Within ML-r2SCAN+rVV10, La4VS3 [P2/c, monoclinic] is found to have an ωp of 1.7 eV.